Within ML-r2SCAN, Ba2AuTaS5 in P-31c is found to have a ΔH_f of -1.53 eV/atom. The Li_i defect in Ga2O3 (gallium oxide) in R-3c was studied in ML-HSE06 (remark: further charges may be stable), where its transition level ε(0/+1) measured from the VBM equals 4.63 eV. A (10-11) slab of ScCoSi (scandium cobalt silicide) in P-62m was studied in ML-LDA, where its workfunction equals 3.70 eV. Within ML-r2SCAN+U and HSE06, Ag3F6Sb in R-3c is found to have a static dielectric constant κ of 11.0.